Estimated by a model fitted to DFT

Within surrogate r2SCAN+rVV10, tetragonal InBi(102) deposited on hexagonal Mg(0001) is found to have a work of separation (WoS) of 0.81 J/m².